Estimated by a model fitted to DFT

estimated HSE06 gives interstitial Na beside interstitial Fe in silicon a reaction energy gain for Fe_i(+1) + Na_i(+1) → Fe_i–Na_i(+2) of -0.25 eV.
ML-predicted HSE06 predicts that Ta on interstitial sites in the +1 charge state in YF3 (orthorhombic) has a long-range migration barrier of 1.42 eV.
ML-predicted r2SCAN gives the +2 state of the Se interstitial in HfO2 (monoclinic) a kinetic barrier to long-range diffusion of 2.63 eV.
estimated HSE06 predicts that a single Li interstitial and As at a site normally held by Ga side by side in zinc-blende GaP (F-43m) has a binding energy (positive if they attract) (As_Ga(+1) + Li_i(+1) → As_Ga–Li_i(+2)) of -0.31 eV.
surrogate HSE06 gives Mg substituting for W beside B in place of one W atom in 2H-WSe2 (P63/mmc) (remark: shallow levels aren't counted) a location of ε(0/-1) above the valence band edge of 0.37 eV.
ML-predicted HSE06 predicts that a complex of one N atom in place of a host Se atom and Mg substituting for Zn at nearest-neighbour separation in zinc-blende ZnSe has a complex binding energy, Mg_Zn(0) + N_Se(-1) → Mg_Zn–N_Se(-1) of 0.4 eV.
surrogate HSE06 gives a vacancy left by a missing Ca atom next to the O-on-F substitution in CaF2 (Fm-3m) a complex binding energy, O_F(-1) + v_Ca(-2) → O_F–v_Ca(-3) of -0.96 eV.
ML-HSE06 predicts that Nb on interstitial sites carrying total charge +1 in bulk hexagonal BN has a long-range migration barrier of 0.44 eV.
ML-predicted HSE06 predicts that the Sr_Zr-O_i pair in monoclinic ZrO2 (remark: shallow levels aren't counted) has an energy of the +1/0 transition above the valence band top of 0.82 eV.
surrogate r2SCAN gives diffusing Se interstitials with charge +1 in In0.5Ga0.5As, with In and Ga in alternate (001) planes (the real alloy is mostly random) an activation energy for migration of 0.83 eV.
surrogate HSE06 gives an extra N atom between lattice sites as a nearest neighbour of B on the Ge sublattice in zinc-blende SiGe (F-43m) (an ordered alloy) (remark: shallow levels aren't counted) a ε(0/-1) − E_V of 0.65 eV.
surrogate HSE06 gives substitutional Ag on the La site as a nearest neighbour of substitutional F on the O site in hexagonal La2O3 (remark: shallow levels aren't counted) a thermodynamic charge transition level (0/-1) from the valence band of 1.08 eV.
surrogate HSE06 predicts that the first-neighbour pair formed by an interstitial Cr atom and an interstitial Li atom in Hf0.5Zr0.5O2 in hafnia's polar orthorhombic form, with Hf and Zr in alternate (001) planes (remark: shallow levels aren't counted) has a ε(-1/-3) − E_V of 5.51 eV.
surrogate HSE06 gives W_int carrying total charge +1 in GaN (P63mc) (wurtzite) a migration energy of 1.25 eV.
ML-estimated HSE06 predicts that Ti occupying one W site and one Y atom in place of a host W atom side by side in tungstenite (WS2) (P63/mmc) has a fixed-charge binding energy for Ti_W(0) + Y_W(0) → Ti_W–Y_W(0) of 0.59 eV.
ML-HSE06 predicts that Fe at an interstitial site and substitutional F on the O site on neighbouring sites in HfSiO4 (I41/amd) (remark: shallow levels aren't counted) has a transition level for -1/-3 relative to the VBM of 6.9 eV.
ML-predicted HSE06 gives Mg on Ge's site next to interstitial Fe in alpha-quartz GeO2 (P3121) a binding energy at E_F = mid-gap of 3.15 eV.
estimated r2SCAN predicts that Pd(i) in charge state 0 in rutile TiO2 has a diffusion barrier of 0.76 eV.
ML-predicted HSE06 gives oxygen migration by the vacancy mechanism in C (Fd-3m) (diamond-cubic, on C's site, paired with a vacancy of C, charge +1) a migration barrier of 6.19 eV.
estimated HSE06 gives N at an interstitial site and substitutional Cl on the O site on neighbouring sites in theta-Al2O3 (C2/m) (remark: shallow levels aren't counted) a +2/+1 thermodynamic level below the CBM of 4.81 eV.
ML-r2SCAN gives Ti on interstitial sites in the +2 charge state in cuprite Cu2O a long-range migration barrier of 0.65 eV.
ML-HSE06 predicts that C on the O site beside Br substituting for O in rutile SnO2 (remark: shallow levels aren't counted) has a thermodynamic +3/0 level above the valence band of 2.21 eV.
surrogate HSE06 gives Zr in interstitial configuration [+3] in CdTe (zinc-blende) a migration barrier of 1.33 eV.
ML-predicted HSE06 gives Fe on the Ti site next to Sc substituting for Ti in tetragonal SrTiO3 a stabilization energy of the pair in Fe_Ti(+1) + Sc_Ti(-1) + h⁺ → Fe_Ti–Sc_Ti(+1) of 0.17 eV.
estimated HSE06 predicts that a Cl_i interstitial beside substitutional silicon on the gallium sublattice in zinc-blende GaSb (remark: shallow levels aren't counted) has a ε(+2/0) referenced to the valence band edge of 0.13 eV.
ML-predicted HSE06 predicts that Mg on In's site next to Sr on In's site in zinc-blende InP (F-43m) has a defect-pair binding energy for Mg_In(-1) + Sr_In(-1) → Mg_In–Sr_In(-2) of -0.25 eV.
surrogate HSE06 gives Y on Si's site next to a vacancy of Si in β-Si3N4 (remark: shallow levels aren't counted) a transition level above valence band (+1/0) of 0.71 eV.
ML-HSE06 predicts that a Se atom occupying an O site next to a Se_O substitution in wurtzite ZnO has a neutral binding energy of 0.05 eV.
ML-estimated r2SCAN gives interstitial Pt atoms carrying total charge 0 in ZnTe (F-43m) (zinc-blende) a migration energy of 0.63 eV.
ML-estimated HSE06 predicts that the Mg_Ce substitutional defect paired with substitutional N on the O site at nearest-neighbour distance in fluorite CeO2 (remark: shallow levels aren't counted) has a thermodynamic +3/+2 level above the valence band of 1.66 eV.
estimated HSE06 predicts that Re at a site normally held by Ga directly beside Ca at a site normally held by In in InGaZnO4 (P2/m) (an ordered alloy) has a binding energy for all-neutral constituents of 2.85 eV.
ML-r2SCAN gives Hf on the B site paired with a B vacancy carrying total charge -1 in zinc-blende BAs a kinetic barrier to long-range diffusion of 3.64 eV.